Machine-learning estimates, not calculations

{"compound": "corundum-type In₂O₃(112̄0)/Mo(110) interface", "method": "surrogate r²SCAN+rVV10", "remark": "this method failed a lab check: a work of adhesion's change between two substrates", "work of separation [J/m²]": 3.13}
{"compound": "rhombohedral PtTe(0001) on top of tetragonal KInTe₂(110)", "method": "surrogate r²SCAN+rVV10", "remark": "this method failed a lab check: work of separation", "work of separation [J/m²]": 0.34}
{"compound": "trigonal Sb₂Te(0001) on top of face-centered cubic Ag(100)", "method": "surrogate r²SCAN+rVV10", "work of separation [J/m²]": 1.04}
{"compound": "P63/mmc Ta2AlC(0001) on P63/m Ba4Ta2O9(0001)", "method": "surrogate r²SCAN+rVV10", "remark": "this method failed a lab check: work of separation", "work of separation [J/m²]": 0.67}